Properties predicted by machine learning:

Mg0.3125Zn0.6875O/Al0.9375Ga0.0625N on Al0.1875Ga0.8125N(0001) was studied in ML-HSE06 + SOC (remark: this method failed a lab check), where its hole barrier from Mg0.3125Zn0.6875O into Al0.9375Ga0.0625N equals 0.40 eV.

Within ML-HSE06 + SOC, Zn0.875Cd0.125S0.375Se0.625/In0.8125Al0.0625Ga0.125P on Hg0.0625Mg0.9375S(110) (remark: this method failed a lab check) is found to have a hole barrier from Zn0.875Cd0.125S0.375Se0.625 into In0.8125Al0.0625Ga0.125P of -0.72 eV.

Within ML-HSE06 + SOC, MgSe/InAs on InP(001) (remark: this method failed a lab check) is found to have a hole barrier from MgSe into InAs of -1.90 eV.

Within ML-HSE06 + SOC, In0.25Al0.75As0.9375P0.0625/Al0.625Ga0.375As0.5625Sb0.4375 on GaAs(110) (remark: this method failed a lab check) is found to have a hole barrier from In0.25Al0.75As0.9375P0.0625 into Al0.625Ga0.375As0.5625Sb0.4375 of -0.68 eV.

In0.0625Al0.9375As0.4375Sb0.5625/GaAs on GaAs(001) was studied in ML-HSE06 + SOC (remark: this method failed a lab check), where its hole barrier from In0.0625Al0.9375As0.4375Sb0.5625 into GaAs equals 0.35 eV.

In0.0625Al0.9375As0.25Sb0.75/In0.1875Ga0.8125Sb on GaSb(001) was studied in ML-HSE06 + SOC (remark: this method failed a lab check), where its hole barrier from In0.0625Al0.9375As0.25Sb0.75 into In0.1875Ga0.8125Sb equals -0.58 eV.

CdS0.625Se0.375/In0.625Al0.375Sb on GaSb(001) was studied in ML-HSE06 + SOC (remark: this method failed a lab check), where its hole barrier from CdS0.625Se0.375 into In0.625Al0.375Sb equals -1.69 eV.

Within ML-HSE06 + SOC, GaAs0.8125P0.1875/AlAs0.8125Sb0.1875 on InP(110) (remark: this method failed a lab check) is found to have a hole barrier from GaAs0.8125P0.1875 into AlAs0.8125Sb0.1875 of 0.32 eV.

In0.125Al0.875As0.4375Sb0.5625/In0.5Al0.5As0.5P0.5 on InP(001) was studied in ML-HSE06 + SOC (remark: this method failed a lab check), where its hole barrier from In0.125Al0.875As0.4375Sb0.5625 into In0.5Al0.5As0.5P0.5 equals 0.56 eV.

Within ML-HSE06 + SOC, In0.875Ga0.125As/GaAs on InP(001) (remark: this method failed a lab check) is found to have a hole barrier from In0.875Ga0.125As into GaAs of -0.05 eV.

Within ML-HSE06 + SOC, In0.375Ga0.625As/In0.3125Al0.6875As0.875Sb0.125 on GaAs(001) (remark: this method failed a lab check) is found to have a hole barrier from In0.375Ga0.625As into In0.3125Al0.6875As0.875Sb0.125 of 0.12 eV.

Within ML-HSE06 + SOC, In0.25Ga0.75Sb/In0.875Ga0.125As on InP(001) (remark: this method failed a lab check) is found to have a hole barrier from In0.25Ga0.75Sb into In0.875Ga0.125As of 0.85 eV.